C2/m TaSb2(001) on P3121 Te(10-10); ML-r2SCAN+rVV10 with HSE06 band edges (remark: this method failed a lab check); electron injection barrier: 0.4 eV
BiPdScSe3 (bismuth palladium scandium selenide) in No. 11; ML-r2SCAN+rVV10 (remark: without LO-TO splitting); highest phonon wavenumber at q = 0 (without LO–TO splitting): 250 cm-1
FePd2Al3 intermetallic in No. 164; ML-r2SCAN; ω_p: 4.4 eV
Nb6V11GaAu2 in P-31m, (0001) surface; ML-r2SCAN; surface formation energy: 2.4 J/m²
CoS2(100) on a Bi2Se3O10(100) substrate, lattice match 2; ML-r2SCAN+rVV10 with HSE06 band edges (remark: this method failed a lab check); electron injection barrier: 1.1 eV
Ba2HfSnN4 (barium hafnium tin nitride) in No. 10; ML-r2SCAN (remark: without LO-TO splitting); highest phonon wavenumber at q = 0 (without LO–TO splitting): 613 cm-1
LaCuZn intermetallic in No. 139; ML-r2SCAN; ω_p: 3.9 eV
interface of In0.5625Al0.1875Ga0.25As with Cd0.375Mg0.625S0.625Se0.125Te0.25, (001) orientation, at the in-plane lattice constant of InP; ML-HSE06 + SOC (remark: this method failed a lab check); conduction band lineup (Cd0.375Mg0.625S0.625Se0.125Te0.25 measured from In0.5625Al0.1875Ga0.25As): 0.5 eV
film of HfNi2Si2 on Si(110); ML-r2SCAN with HSE06 band edges (remark: this method failed a lab check); electron injection barrier: 0.5 eV
PbI2 monolayer/Ti3C2Cl2 interface; ML-r2SCAN+rVV10 with HSE06 band edges (remark: this method failed a lab check); electron injection barrier: 0.4 eV
Pb(111) on TiO2(100) (rutile structure); ML-r2SCAN+rVV10 (remark: this method failed a lab check); separation work: 0.4 J/m²
non-crystalline Ge44S28Se21Si7; ML-r2SCAN+rVV10 (remark: a learned potential made the glass); mass density: 3.9 g/cm³
Mg2Cu(AsO4)2 in R3m; ML-r2SCAN+U; predicted E_g: 2.3 eV
FeNi intermetallic in No. 221, neutral iron vacancy defect (Vac_Fe), Fe-rich; ML-r2SCAN; formation enthalpy: 1.6 eV
non-crystalline Ga29Sb13Se58; ML-r2SCAN (remark: a learned potential made the glass); ε_s: 16
Ni2Au intermetallic in No. 2, (001) slab; ML-r2SCAN; electron work function: 4.9 eV
bilayer RbCSeO3F3; ML-r2SCAN+rVV10 (remark: this method failed a lab check); work of adhesion (W_ad): 0.16 J/m²
non-crystalline Zn0.42Si0.3Ga0.28O1.44; ML-r2SCAN (remark: a learned potential made the glass); ε_s: 9
GeTa4Te4 in No. 55; ML-r2SCAN+rVV10; compression modulus: 31 GPa
CuAuGe (copper gold germanide) in No. 107; ML-r2SCAN; shear modulus μ: 19 GPa
NbAs2O7 in P21; ML-r2SCAN (remark: without LO-TO splitting); highest phonon wavenumber at q = 0 (without LO–TO splitting): 982 cm-1
film of PdGa on BeTe(001); ML-r2SCAN with HSE06 band edges (remark: this method failed a lab check); electron injection barrier: 1.8 eV
amorphous Si62La33Y5 oxynitride with 45% N; ML-r2SCAN with HSE06's shift (remark: a learned potential made the glass; this method failed a lab check); predicted Tauc gap energy E_T: 4.3 eV
Rb4BeGePbS7 in No. 64; ML-HSE06; ΔE_f: -1.0 eV per atom
Ti7TaC8 (titanium tantalum carbide) in No. 225; ML-r2SCAN; electrical resistivity at 300 K: 14 uOhm cm
LiAgAt2(301) surface in No. 113; ML-r2SCAN; ionization energy: 5.7 eV
a-SiO2/(V,Ag)O_x/a-HfO2 (V:Ag = 75:25 in the interlayer); ML-r2SCAN (remark: a learned potential made the glass; this method failed a lab check; the HfO2 is largely crystalline); ΔV_th: -0.43 V
Mg4ZnO5 in C2/m, Mn on Zn's site; ML-r2SCAN with HSE06 band edges (remark: further charges may be stable); transition level ε(0/+1) measured from the VBM: 2.6 eV
non-crystalline Y0.57Sc0.22Si0.21O1.605; ML-r2SCAN (remark: a learned potential made the glass); formation energy: -3.5 eV per atom
BaAu2Si2 (barium gold silicide) in No. 70, (001) slab; ML-r2SCAN; electron work function: 3.3 eV
crystalline Ca3Ta on amorphous HfSiO4; ML-r2SCAN (remark: a learned potential made the glass; this method failed a lab check); metal gate effective work function: 3.6 eV
NiMo2Te2 in P-4m2, (001) surface; ML-r2SCAN; surface formation energy: 0.1 J/m²